Surrogate-model predictions

ML-predicted HSE06 run on monoclinic HfO2 (P21/c), substitutional Na on the Hf sublattice paired with a Sr_Hf substitution finished: binding energy (positive if they attract) (Fermi level at the host's own trapped hole's level) = 0.13 eV
ML-HSE06 run on zinc-blende ZnTe, nearest-neighbour pair of the Zr-on-Zn substitution and the Mg-on-Zn substitution finished: stabilization energy of the pair in Mg_Zn(0) + Zr_Zn(+2) → Mg_Zn–Zr_Zn(+2) = 0.07 eV
surrogate HSE06 run on zinc-blende BAs, Ca substituting for B in the first coordination shell of the N_i defect (remark: shallow levels aren't counted) finished: 0/-1 level below the conduction band minimum = 0.68 eV
estimated HSE06 run on α-quartz SiO2 (P3221), Sb in place of one Si atom next to interstitial O finished: binding energy with pair and constituents neutral = 2.86 eV
ML-HSE06 run on zincite (ZnO), C in place of one Zn atom beside As at an O site (remark: shallow levels aren't counted) finished: transition level above valence band (+4/+3) = 0.13 eV
estimated HSE06 run on bulk hexagonal BN, Cl_i-F_i pair (remark: shallow levels aren't counted) finished: +1/0 charge-state transition energy above the VBM = 0.06 eV
ML-predicted HSE06 run on C (Fd-3m), Sb on C's site next to interstitial C (remark: shallow levels aren't counted) finished: transition level above valence band (0/-1) = 4.06 eV
surrogate HSE06 run on 4H-SiC, P occupying one Si site next to an extra Be atom between lattice sites finished: energy lowering upon pairing, P_Si(+1) + Be_i(+2) → P_Si–Be_i(+3) = -1.1 eV
ML-HSE06 run on HfZrO4 (Pc), Ta on Hf's site next to W on Hf's site, an ordered alloy (remark: shallow levels aren't counted) finished: transition level above valence band (-3/-4) = 5.36 eV
ML-predicted HSE06 run on zinc-blende SiGe (F-43m), substitutional C on the Si sublattice paired with a N_i interstitial, an ordered alloy finished: binding energy with pair and constituents neutral = 0.83 eV
ML-HSE06 run on hexagonal La2O3 (P-3m1), carbon atom occupying a lanthanum site next to the lanthanum vacancy (remark: shallow levels aren't counted) finished: charge transition level (-6/-8) below the conduction band minimum = 0.52 eV
estimated HSE06 run on α-quartz GeO2 (P3121), B on Ge's site next to Ti on Ge's site (remark: shallow levels aren't counted) finished: (+2/+1) level measured from the valence band maximum = 0.04 eV
ML-estimated r2SCAN run on GaSb (F-43m), Re(Ga) diffusing via V(Ga) [0], zinc-blende finished: hopping barrier for long-range diffusion = 1.76 eV
estimated HSE06 run on Y3Al5O12, Sr_int in the +2 charge state, garnet finished: diffusion barrier = 1.11 eV
ML-predicted HSE06 run on InGaZnO4 (P2/m), first-neighbour pair formed by a single Ca atom replacing Zn and a vacant Ga site, an ordered alloy finished: binding energy with pair and constituents neutral = 0.58 eV
ML-predicted HSE06 run on α-Al2O3, -4 state of Cd_Al with a neighbouring V_Al finished: energy barrier for diffusion (excluding formation) = 2.44 eV